{"compound": "intermetallic SrLaAgZn", "space_group": "P4mm, no. 99", "method": "ML-r2SCAN", "ε″(633 nm)": 12.0}
{"compound": "Ce12Sb10AsPd", "space_group": "Amm2, no. 38", "method": "ML-r2SCAN+rVV10", "ε″(633 nm)": 13.1}
{"compound": "strontium technetium germanide (SrTc6Ge2)", "space_group": "P4/mmm, no. 123", "method": "ML-r2SCAN", "ε″(633 nm)": 28.9}
{"compound": "intermetallic Ir2PdNi4", "space_group": "I4/mmm, no. 139", "method": "ML-r2SCAN", "ε″(633 nm)": 26.4}
{"compound": "intermetallic V6FeNi4Pd7", "space_group": "Pm-3, no. 200", "method": "ML-r2SCAN", "ε″(633 nm)": 32.1}
{"compound": "copper gallium phosphide (CuGaP)", "space_group": "P3, no. 143", "method": "ML-r2SCAN+rVV10", "ε″(633 nm)": 20.2}
{"compound": "In4Rh5Sn", "space_group": "P4/mmm", "method": "ML-r2SCAN", "ε″(633 nm)": 14.6}
{"compound": "terbium palladium phosphide (TbPdP)", "space_group": "P63/mmc, no. 194", "method": "ML-r2SCAN", "ε″(633 nm)": 20.1}
{"compound": "intermetallic AgY2Pd9", "space_group": "P4/mmm, no. 123", "method": "ML-r2SCAN", "ε″(633 nm)": 14.8}
{"compound": "cobalt silicide (Co5Si)", "space_group": "Cmmm, no. 65", "method": "ML-r2SCAN", "ε″(633 nm)": 19.9}
{"compound": "intermetallic ZrV", "space_group": "Pmmn, no. 59", "method": "ML-r2SCAN", "ε″(633 nm)": 24.9}
{"compound": "intermetallic YZn3Ru2Pt3", "space_group": "Pma2, no. 28", "method": "ML-r2SCAN", "ε″(633 nm)": 24.3}